Properties predicted by machine learning for real and hypothetical materials.

With ML-r²SCAN, we obtain for Lu3SnHgRhAu in P3m1 an elastic shear modulus of 37.7 GPa.

Calculations on V7NiS12 in Im-3, #204 with ML-r2SCAN+U yield a bulk elastic modulus of 81 GPa.